Surrogate-model predictions

Q: What does ML-r2SCAN+rVV10 give for Pnnm In4Se3(010) with an I4_1/amd Sn(100) overlayer (remark: this method failed a lab check: work of separation)?
A: The separation work is 0.32 J m⁻².